Output of a DFT surrogate for known or invented materials (not simulated directly)

ML-r2SCAN+U gives V2CrSb3O8 (R3m) a hole effective mass along the c axis of 6 mₑ.
ML-r2SCAN+rVV10 predicts that Cs2ZnS2 (Ibam) has a hole effective mass along the c axis of 1.8 mₑ.
ML-r2SCAN+U gives Ra3CoO5 (I4/mcm) a hole effective mass along the c axis of 4 mₑ.
ML-DFT (r2SCAN) gives PbAl2O4 (P1) a hole effective mass along the c axis of 3 mₑ.
ML-r2SCAN+rVV10 predicts that Rb2WSe4 (rubidium tetraselenotungstate) (Pnma) has a hole effective mass along the c axis of 2.5 mₑ.
ML-DFT (r2SCAN) gives La2CuScSe5 (Cmc2_1) a hole effective mass along the c axis of 0.9 mₑ.
ML-DFT (r2SCAN) predicts that CaBiO2Br (Cmcm) has a hole effective mass along the c axis of 1.7 mₑ.
ML-r2SCAN+rVV10 predicts that O4H8Cl3MnN (Cmc2_1) has a hole effective mass along the c axis of 11 mₑ.
ML-r2SCAN+rVV10 predicts that Ca3UVS6 (R-3c) has a hole effective mass along the c axis of 4 mₑ.
ML-r2SCAN+U gives NbNp4O12 (C2/c) a hole effective mass along the c axis of 6 mₑ.
ML-r2SCAN+U predicts that Fe3Ni2AsP6Se8O16 (R3) has a hole effective mass along the c axis of 7 mₑ.
ML-DFT (r2SCAN) gives Ra2TaF8 (Imm2) a hole effective mass along the c axis of 19 mₑ.
ML-r2SCAN+rVV10 predicts that InCrN3 (Cmc2_1) has a hole effective mass along the c axis of 1.4 mₑ.
ML-r2SCAN+U+rVV10 gives NaTlMnCl4 (P2_1/m) a hole effective mass along the c axis of 4 mₑ.
ML-r2SCAN+rVV10 predicts that Rb2Zr3HgI2Br8 (I4/mmm) has a hole effective mass along the c axis of 2.4 mₑ.
ML-DFT (r2SCAN) gives Ru2Ge3 (P-4c2) a hole effective mass along the c axis of 0.27 mₑ.
ML-r2SCAN+U predicts that FeGa2BiO6 (R3) has a hole effective mass along the c axis of 5 mₑ.
ML-DFT (r2SCAN) predicts that ZnScInF6 (P312) has a hole effective mass along the c axis of 1.3 mₑ.
ML-DFT (r2SCAN) gives Mn5Sb2O12 (R3) a hole effective mass along the c axis of 5 mₑ.
ML-r2SCAN+rVV10 predicts that B6H13ClS2 (Cmc21) has a hole effective mass along the c axis of 5 mₑ.
ML-r2SCAN+rVV10 predicts that BaSr2Bi2 (P-3m1) has a hole effective mass along the c axis of 0.30 mₑ.
ML-r2SCAN+U predicts that HgGe(SeO4)2 (R-3) has a hole effective mass along the c axis of 5 mₑ.
ML-DFT (r2SCAN) gives Ti9V3Bi3Se26S2 (Cc) a hole effective mass along the c axis of 4 mₑ.
ML-DFT (r2SCAN) gives Li2Ca2NdYF12 (P1) a hole effective mass along the c axis of 12 mₑ.
ML-r2SCAN+rVV10 gives C8H6BaCl2N4 (Cmcm) a hole effective mass along the c axis of 1.5 mₑ.
ML-r2SCAN+U gives SnCrSeO6 (P-31c) a hole effective mass along the c axis of 6 mₑ.
ML-DFT (r2SCAN) gives LaNdGa2O6 (C2/c) a hole effective mass along the c axis of 2.1 mₑ.
ML-DFT (r2SCAN) gives LiRuF6 (P-31c) a hole effective mass along the c axis of 18 mₑ.
ML-r2SCAN+rVV10 predicts that I8Br3Cl21 (Cmc21) has a hole effective mass along the c axis of 4 mₑ.
ML-DFT (r2SCAN) gives FePO3 (P-31m) a hole effective mass along the c axis of 13 mₑ.
ML-r2SCAN+rVV10 gives Nd8Ag5BiTe6Se10 (P31m) a hole effective mass along the c axis of 1.5 mₑ.
ML-r2SCAN+rVV10 gives KAgThTe3 (Cmcm) a hole effective mass along the c axis of 1.3 mₑ.